Machine-learning estimates, not calculations

When Asᵢ diffusion in zinc monoxide (ZnO) (charge state -1) is calculated with ML-predicted DFT-r2SCAN, the migration barrier is 1.05 eV.
We ran ML-estimated DFT-HSE06 on a Zn atom occupying a C lattice site neighboring interstitial O in 4H-carborundum and found that its pair binding energy (isolated defects minus complex) for neutral pair from neutral constituents is 1.6 eV.
We ran estimated DFT-HSE06 on Fe on Zr's site next to Se on O's site in HfZrO4 (Pc) (an ordered alloy) (remark: shallow levels aren't counted) and found that its (2-/3-) thermodynamic transition level below the conduction band edge is 0.37 eV.
We ran surrogate DFT-HSE06 on Zn on Ge's site next to a vacancy of Ge in diamond-cubic Ge (Fd-3m) and found that its pair binding energy (isolated defects minus complex) for Zn(Ge)[2-] + V(Ge)[0] → (Zn(Ge)-V(Ge))[2-] is 0.99 eV.
We ran ML-predicted DFT-HSE06 on a Be atom occupying a Mg lattice site neighboring a Ge atom occupying a Mg lattice site in magnesium monoxide (MgO) and found that its pair binding energy (isolated defects minus complex) for Be(Mg)[0] + Ge(Mg)[2+] → (Be(Mg)-Ge(Mg))[2+] is 0.5 eV.
We ran estimated DFT-HSE06 on Al on Si's site next to Nb on Si's site in beta-Si3N4 (P63/m) and found that its pair binding energy (isolated defects minus complex) for Al(Si)[-] + Nb(Si)[-] → (Al(Si)-Nb(Si))[2-] is -0.46 eV.
When a Ba atom occupying a Ga lattice site neighboring interstitial Li in β-gallium sesquioxide (C2/m) is calculated with ML-estimated DFT-HSE06 (remark: shallow levels aren't counted), the (+/0) thermodynamic transition level above the valence band edge is 0.95 eV.
When a Na atom occupying a Hf lattice site neighboring interstitial H in monoclinic hafnium(IV) oxide is calculated with surrogate DFT-HSE06 (remark: shallow levels aren't counted), the (+/0) thermodynamic transition level above the valence band edge is 0.56 eV.
When Ag on La's site next to Ta on La's site in hexagonal La2O3 (P-3m1) is calculated with surrogate DFT-HSE06 (remark: shallow levels aren't counted), the (-/2-) thermodynamic transition level above the valence band edge is 4.66 eV.
We ran surrogate DFT-HSE06 on P on N's site next to W on Ga's site in wurtzite GaN (P63mc) (remark: shallow levels aren't counted) and found that its (+/0) thermodynamic transition level above the valence band edge is 2.81 eV.
We ran ML-estimated DFT-r2SCAN on Inᵢ diffusion in elemental silicon (Si) (charge state +3) and found that its migration barrier is 1.23 eV.
We ran ML-DFT-HSE06 on an Y atom occupying a Zn lattice site neighboring a Zn antisite on the S site in zincblende zinc monosulfide and found that its pair binding energy (isolated defects minus complex) for Y(Zn)[+] + Zn(S)[2+] → (Y(Zn)-Zn(S))[3+] is -0.42 eV.